ML-r2SCAN meta-GGA predicts that Ge₄O₁₆SnTe₂Ti (space group P2) (calculated at 300 K) has an isotopically pure lattice thermal conductivity of 4 W/(m K). ML-r2SCAN+rVV10 gives Li2ZnSnS4 (space group P21/c) a mean lattice thermal conductivity with one isotope of each element at 300 K by the Boltzmann equation in r2SCAN of 6 W/(m K). ML-r2SCAN meta-GGA gives MgSiNi2O5 (space group R-3) (temperature: 300) a mean lattice thermal conductivity with one isotope of each element at 300 K by the Boltzmann equation in r2SCAN of 17 W/(m K). ML-r2SCAN+U predicts that MgSnO2 (space group R-3m) (at 300 K) has an isotopically pure lattice thermal conductivity of 9 W/(m K).